Estimates, from a fitted model

For each compound: ML-estimated enthalpy of formation from the elements [eV per atom]; ML-estimated volume per atom [Å³/atom]
K3LaICl7: -2.06 31.4
Ni1.64Mo0.36: -0.05 11.61
Li5Al3F14: -3.64 10.11
K2CrSe4 (Pnma): -0.88 29.9
Ta6Ge3C: -0.49 15.37
K3AlH6 (potassium hexahydridoaluminate): -0.32 15.42
Rb2Pr2Ag2Se4S: -1.49 28.3
Fe3AuBr12: -0.55 30.2
TaRu2: -0.21 15.00
VBr5: -0.72 30.9
AgS2 (I-42d): -0.09 19.95
SeCuO4: -0.82 12.29
Ca3CoGe2: -0.60 23.7
B4.0953Sn0.1267C (R-3m): -0.08 8.01
Cs2Cu3PtBr10: -0.89 30.2
K2MgCr4O11: -2.17 14.72
Cl3N2: 0.16 24.2
Fe2.397Ca0.588O3.4Se0.6: -1.72 12.29
Ca2Nb2Te7: -0.88 29.4
NdIO: -2.98 25.3
Rb3SeNO3 (P213): -1.30 21.3
Tl2NaCeCl6: -1.96 29.8
ScO2 (scandium dioxide) (Fm-3m): -3.23 10.21
BaAlSiO4F: -3.56 12.74
CaCeO3: -3.56 14.64
GeH2 (germylene): 0.15 14.25
AgGe (Pnma): 0.09 18.55
YbAl5: -0.24 19.50
Pr2Cr4O15: -2.27 14.84
FeAl3: -0.28 14.74
HfF2: -3.06 12.95
LuOF (lutetium oxyfluoride): -4.18 12.65